Estimates for ideal, clean interfaces

Calculations on Cd(0001) deposited on rutile-structured MgF$_2$(100) with surrogate r2SCAN+rVV10 (remark: this method failed a lab check: a work of adhesion's change between two substrates) yield a work of separation W$_{sep}$ of 0.28 J/m2.
Calculations on the AlSb(110)/GdGaO$_3$(001) interface with surrogate r2SCAN+rVV10 yield a work of separation W$_{sep}$ of 1.19 J/m2.
Calculations on the PbTi$_3$O$_7$(001)/MgBe$_2$N$_2$(0001) interface with surrogate r2SCAN+rVV10 yield a work of separation W$_{sep}$ of 1.19 J/m2.
Calculations on the NbIr$_3$(100)/Cr$_2$AlC(0001) interface with surrogate r2SCAN+rVV10 yield a work of separation W$_{sep}$ of 5.92 J/m2.
With surrogate r2SCAN+rVV10, we obtain for I-43d Cu15Si4(100) on Fm-3m Ir(111) a work of separation W$_{sep}$ of 4.03 J/m2.
With surrogate r2SCAN+rVV10, we obtain for the VNi$_3$(001)/Cr$_2$O$_3$(0001) interface (remark: this method failed a lab check: work of separation) a work of separation W$_{sep}$ of 2.86 J/m2.
Calculations on Pmmn Cu3Sn(001) on P42/mnm MoO2(100) with surrogate r2SCAN+rVV10 yield a work of separation W$_{sep}$ of 0.65 J/m2.
Calculations on the Ag$_3$Sn(021)/ScAl$_3$(111) interface with surrogate r2SCAN+rVV10 yield a work of separation W$_{sep}$ of 1.98 J/m2.
With surrogate r2SCAN+rVV10, we obtain for the MoB(001)/Na$_2$PtO$_2$(010) interface (remark: this method failed a lab check: work of separation) a work of separation W$_{sep}$ of 1.53 J/m2.
Calculations on the Hf$_2$Ge(112)/TbZn(100) interface with surrogate r2SCAN+rVV10 yield a work of separation W$_{sep}$ of 3.08 J/m2.
Calculations on the Li$_2$Te(111)/InGaP$_2$(100) [zincblende (110)] interface with surrogate r2SCAN+rVV10 yield a work of separation W$_{sep}$ of 0.49 J/m2.
With surrogate r2SCAN+rVV10, we obtain for the YCu$_5$(0001)/ZnTe(111)A interface (remark: this method failed a lab check: work of separation) a work of separation W$_{sep}$ of 1.66 J/m2.